Machine-learning estimates, not calculations

According to ML-predicted r²SCAN+rVV10, P6/mmm LaGa2(0001) on R-3m RbSmO2(0001) (remark: this method failed a lab check: work of separation) has a work of separation of 0.66 J/m². At the ML-predicted r²SCAN+rVV10 level, tetragonal CaZnF4 (112) deposited on trigonal Er2O2Se (0001) shows a work of separation of 1.44 J/m².